According to ML-r2SCAN, Sc₈C₂N [No. 12] has an imaginary dielectric function ε2 (interband only) at 3 eV of 7.8.
According to ML-r2SCAN, Au₂LaSb [No. 160] has an imaginary dielectric function ε2 (interband only) at 3 eV of 14.